Estimated by a model fitted to DFT

Sr$_2$In$_2$O$_5$(100)/chromium nitride (100) interface | ML-estimated r2SCAN+rVV10 | work of separation (WoS): 1.95 J/m^2
calcium iodide (0001)/scandium nitride (100) interface | ML-estimated r2SCAN+rVV10 | work of separation (WoS): 0.26 J/m^2
nickel(100)/cesium fluoride (100) interface | ML-estimated r2SCAN+rVV10 (remark: this method failed a lab check: work of separation) | work of separation (WoS): 0.34 J/m^2
Im-3m Fe(100) on P6/mmm AlB2(10-12) | ML-estimated r2SCAN+rVV10 | work of separation (WoS): 3.85 J/m^2
Ru$_5$Si$_3$(110)/hexagonal cobalt(10-10) interface | ML-estimated r2SCAN+rVV10 | work of separation (WoS): 4.46 J/m^2
silver subfluoride (01-11)/hexagonal cobalt(0001) interface | ML-estimated r2SCAN+rVV10 | work of separation (WoS): 1.98 J/m^2
zirconium disilicide (021)/lithium bromide (110) interface | ML-estimated r2SCAN+rVV10 (remark: this method failed a lab check: work of separation) | work of separation (WoS): 0.3 J/m^2
ruthenium aluminide (100)/lanthanum fluoride selenide (10-14) interface | ML-estimated r2SCAN+rVV10 (remark: this method failed a lab check: work of separation) | work of separation (WoS): 2.22 J/m^2